# Estimates from a network trained on simulations for real and hypothetical materials

ML-r2SCAN+rVV10 run on a-Se0.47Sb0.27Ge0.26 (remark: a learned potential made the glass) finished: Young's modulus = 24.5 GPa
ML-HSE06 run on a-As0.52Te0.4Ga0.08 (remark: a learned potential made the glass) finished: estimated gap without tail states = 1.42 eV
ML-r2SCAN run on film of NiW on a-ZrO2 (remark: a learned potential made the glass) finished: unrelaxed work of separation = 2.56 J/m²
ML-HSE06 run on HgRh2S4 (#227) finished: estimated band gap = 1.55 eV
ML-r2SCAN run on Al4Re4Si8GeTe2 (#139) finished: shear modulus = 101 GPa
ML-r2SCANh run on Ba3O(TeO3)2 (I41/a) finished: static dielectric constant = 19.0
ML-r2SCAN run on Y2ScNi9 (#166) finished: estimated band gap = 0.00 eV
ML-r2SCAN run on (112)-oriented Ni5Pt7 surface (#123) finished: surface energy = 1.84 J/m2